Estimates for ideal, clean interfaces

Within estimated r²SCAN+rVV10, a film of TiAl(110) on Tc(0001) is found to have a work of separation of 4.41 J/m².

Within estimated r²SCAN+rVV10, a film of TaSi2(10-10) on PbF2(110) (remark: this method failed a lab check: work of separation) is found to have a work of separation of 1.3 J/m².

La(001) deposited on ZrO2(100) (polar orthorhombic hafnia type) was studied in estimated r²SCAN+rVV10 (remark: this method failed a lab check: a work of adhesion's change between two substrates), where its work of separation equals 1.8 J/m².

Within estimated r²SCAN+rVV10, a film of HfW2(100) on IrGe(001) is found to have a work of separation of 4.9 J/m².

a film of NbP(001) on SiGe(110) was studied in estimated r²SCAN+rVV10 (remark: this method failed a lab check: work of separation), where its work of separation equals 3.77 J/m².

R-3m LaCuO2(01-12) on Pnnm Bi2O2S(110) was studied in estimated r²SCAN+rVV10, where its work of separation equals 0.96 J/m².

Within estimated r²SCAN+rVV10, a film of Mo2B(101) on Al(100) is found to have a work of separation of 4.28 J/m².

Within estimated r²SCAN+rVV10, a film of ZnF2(100) on MgSb2O6(100) is found to have a work of separation of 2.33 J/m².

Within estimated r²SCAN+rVV10, I4/mmm La2BiO2(103) on P63/mmc Tm(10-11) is found to have a work of separation of 2.31 J/m².

a film of NbPd3(101) on Li2Te(111) was studied in estimated r²SCAN+rVV10 (remark: this method failed a lab check: work of separation), where its work of separation equals 1.29 J/m².

a film of PaN(100) on SnF3(110) was studied in estimated r²SCAN+rVV10 (remark: this method failed a lab check: work of separation), where its work of separation equals 2.61 J/m².

a film of Ta(110) on In4Te3(010) was studied in estimated r²SCAN+rVV10 (remark: this method failed a lab check: work of separation), where its work of separation equals 1.17 J/m².

Pnma Co2Si(101) on P-3m1 Sb2Te(0001) was studied in estimated r²SCAN+rVV10, where its work of separation equals 2.03 J/m².

Within estimated r²SCAN+rVV10, a film of KF(100) on Mg4Nb2O9(0001) is found to have a work of separation of 0.88 J/m².

Within estimated r²SCAN+rVV10, a film of V(100) on Cu2ZnGeTe4(001) (remark: this method failed a lab check: work of separation) is found to have a work of separation of 2.84 J/m².

Fd-3m Si(110) on I4/mmm Ba2SnO4(001) was studied in estimated r²SCAN+rVV10, where its work of separation equals 1.12 J/m².

a film of CuGaSe2(110) on CaHBr(001) was studied in estimated r²SCAN+rVV10, where its work of separation equals 0.22 J/m².

Within estimated r²SCAN+rVV10, Im-3m W(100) on I-4 BPO4(100) (remark: this method failed a lab check: work of separation) is found to have a work of separation of 1.02 J/m².

Within estimated r²SCAN+rVV10, a film of Ca2AsI(0001) on CeO2(111) is found to have a work of separation of 0.17 J/m².

Within estimated r²SCAN+rVV10, a film of TiN(100) on ScB2(10-11) is found to have a work of separation of 2.01 J/m².

a film of ZrSiSe(001) on CrN(100) was studied in estimated r²SCAN+rVV10 (remark: this method failed a lab check: work of separation), where its work of separation equals 0.67 J/m².

Within estimated r²SCAN+rVV10, Cmcm Nb2B3(010) on Pm-3m ScPt3(100) is found to have a work of separation of 4.78 J/m².

a film of MoSi2(001) on Pb(110) was studied in estimated r²SCAN+rVV10, where its work of separation equals 1.46 J/m².

a film of RuO2(110) on RbCaF3(110) was studied in estimated r²SCAN+rVV10 (remark: this method failed a lab check: work of separation), where its work of separation equals 1.44 J/m².